Estimates, from a fitted model

For each compound: ML-estimated C11 [GPa]; ML-estimated maximum zone-centre phonon frequency [cm⁻¹]; ML-estimated total thermal conductivity [W/(m K)]; ML-estimated Debye temperature [K]
Ti(WO₄)₂ 151 1040 3.70 340
Be₂Si [Fm-3m] 236 532 42.0 950
La₁.₇₉Sr₀.₂₁CuO₄ 249 608 2.74 420
Sn₄B [Fm-3m] 93 408 22.5 210
mercury(I) hydride 41.2 1036 9.6 110
Rh₀.₀₃Zn₀.₉₇Au 152 159 66 190
Fe₀.₃₇Mn₀.₆₃ 177 311 12.1 440
Co₀.₉₈Ni₀.₀₂ 276 274 127 460
Sn0.8Co6.32La0.088Re0.792 251 295 11.6 360
Cu₀.₉₇Au₀.₀₃ 173 258 308 330
CTe 55 774 8.8 210
Rb₂AgSbF₆ 64 486 0.67 200
CeCoAl 116 334 4.71 270
Yb₂Au₃ 127 152 20.0 160
Ti0.99Fe0.01O2 286 820 7.5 760
KGe₂I₅ 24.8 174 0.440 130